Estimated by a model fitted to DFT

compound	method	remark	work of separation W_sep [J/m²]
Y(0001)–W-terminated WC(0001) interface	ML-r²SCAN+rVV10	this method has passed no lab check, and failed one on pairs that react	3.2
P-3m1 Ag2F(01-11) on R-3m CdCl2(0001)	ML-r²SCAN+rVV10	this method failed a lab check: work of separation	0.4
RuO2(110) (P4_2/mnm)/Cs(100) (Im-3m)	ML-r²SCAN+rVV10	-	1.9
RuO2(110) (P4_2/mnm)/OsSb2(110) (Pnnm)	ML-r²SCAN+rVV10	this method failed a lab check: work of separation	1.2
Li2S(111) (Fm-3m)/InF3(0001) (R-3c)	ML-r²SCAN+rVV10	-	0.9
F-43m CdTe(110) on P63/mmc TlInS2(0001)	ML-r²SCAN+rVV10	-	0.2
IrGe4(0001) (P3_121)/Ba2BiSbO6(10-11) (R-3)	ML-r²SCAN+rVV10	this method failed a lab check: work of separation	1.5
BaF2(110) (Fm-3m)/ZnGa2O4(100) (Fd-3m)	ML-r²SCAN+rVV10	-	1
Ru5Si3(110) (Pbam)/PbI2(0001) (P6_3mc) [4H polytype]	ML-r²SCAN+rVV10	this method failed a lab check: work of separation	0.9
BaAg5(10-10) (P6/mmm)/NaNO3(11-20) (R-3c)	ML-r²SCAN+rVV10	this method failed a lab check: work of separation	0.9
LiPd(10-10) (P-6m2)/GaGeTe(0001) (R-3m)	ML-r²SCAN+rVV10	this method failed a lab check: work of separation	1.2
Immm Sr2PdO3(001) on I-42d MgGeP2(110)	ML-r²SCAN+rVV10	-	0.7
P63/mmc Ta2GaC(0001) on 4H SiC(0001)B	ML-r²SCAN+rVV10	this method failed a lab check: work of separation	5.6
PrHg(111) (Pm-3m)/NdCd(111) (Pm-3m)	ML-r²SCAN+rVV10	-	2.6
LaSe(100) (Fm-3m)/Cr3C2(101) (Pnma)	ML-r²SCAN+rVV10	-	2.5
I4/mcm Mo2B(001) on Pm-3m SrTl(100)	ML-r²SCAN+rVV10	-	2.8
RuAl(110)–VB(111) interface	ML-r²SCAN+rVV10	this method has passed no lab check, and failed one on pairs that react	4.7
LaAlO3(01-12) (R-3c)/WO3(001) (P4/nmm)	ML-r²SCAN+rVV10	-	2.3
FeRh(100) (Pm-3m)/Ta4N5(001) (I4/m)	ML-r²SCAN+rVV10	-	3.6
KMgF3(100) (Pm-3m)/BaAgP(10-10) (P6_3/mmc)	ML-r²SCAN+rVV10	-	0.4
Nb2C(100) (Pnma)/Rb2CaH4(001) (I4/mmm)	ML-r²SCAN+rVV10	this method failed a lab check: work of separation	0.7
CdTe(110) (F-43m)/YNiSb(110) (F-43m)	ML-r²SCAN+rVV10	-	1.6
P213 RhSi(111) on P-3m1 Tm2O2S(0001)	ML-r²SCAN+rVV10	this method failed a lab check: work of separation	1.8
AgMg(110)–NaF(110) interface	ML-r²SCAN+rVV10	this method failed a lab check: a work of adhesion's change between two substrates	0.8